# Approximate values from a learned model (not simulated directly)

When PdTe2 (0001) [P-3m1] on LaSe (100) [Fm-3m] is calculated with ML-r2SCAN+rVV10, the shortest nearest-neighbour distance across the interface is 3.15 angstrom. We ran ML-r2SCAN+rVV10 on NaI (100) [Fm-3m] on Pb2ZrTiO6 (110) [I4mm] [perovskite (100)] and found that its shortest nearest-neighbour distance across the interface is 2.45 angstrom. When Pnma InSbS3(001) on R-3m La2GeI2(0001) is calculated with ML-r2SCAN+rVV10, the shortest nearest-neighbour distance across the interface is 3.67 angstrom. When Al (111) [Fm-3m] on Ag2ZnSnS4 (001) [I-42m] is calculated with ML-r2SCAN+rVV10, the shortest nearest-neighbour distance across the interface is 2.50 angstrom. We ran ML-r2SCAN+rVV10 on CaMg2As2 (0001) [P-3m1] on NaScO2 (10-14) [R-3m] and found that its shortest nearest-neighbour distance across the interface is 2.06 angstrom. When XeIF7 (001) [I4/m] on CsPbBr3 (100) [Pm-3m] is calculated with ML-r2SCAN+rVV10, the shortest nearest-neighbour distance across the interface is 2.84 angstrom. We ran ML-r2SCAN+rVV10 on Im-3 IrP3(100) on R-3m NaYS2(10-14) and found that its shortest nearest-neighbour distance across the interface is 2.24 angstrom. We ran ML-r2SCAN+rVV10 on PdCoO2 (01-15) [R-3m] on ScAl3N4 (010) [Cm] [wurtzite (11-20)] and found that its shortest nearest-neighbour distance across the interface is 1.82 angstrom. When Co2MnGe (110) [Fm-3m] on SnO2 (100) [P4_2/mnm] is calculated with ML-r2SCAN+rVV10, the shortest nearest-neighbour distance across the interface is 1.86 angstrom. We ran ML-r2SCAN+rVV10 on P42/mnm SnO2(100) on Im-3m Ta(110), fit 3 and found that its shortest nearest-neighbour distance across the interface is 2.00 angstrom. When YB4 (001) [P4/mbm] on BeO (11-20) [P6_3mc] is calculated with ML-r2SCAN+rVV10, the shortest nearest-neighbour distance across the interface is 1.75 angstrom. We ran ML-r2SCAN+rVV10 on Rb2S3 (110) [Cmc2_1] on Bi2O2Se (112) [I4/mmm] and found that its shortest nearest-neighbour distance across the interface is 2.78 angstrom. When Fe3Si (111) [Fm-3m] on Pd (111) [Fm-3m] is calculated with ML-r2SCAN+rVV10, the shortest nearest-neighbour distance across the interface is 2.39 angstrom. We ran ML-r2SCAN+rVV10 on P4/mbm V3B2(201) on Fm-3m Cu(110), fit 2 and found that its shortest nearest-neighbour distance across the interface is 2.00 angstrom. When Ru5Si3 (010) [Pbam] on CdS (110) [F-43m], lattice match 2 is calculated with ML-r2SCAN+rVV10, the shortest nearest-neighbour distance across the interface is 2.24 angstrom. When BiNbO4 (010) [Pnna] on CuInSe2 (103) [I-42d] is calculated with ML-r2SCAN+rVV10, the shortest nearest-neighbour distance across the interface is 2.05 angstrom.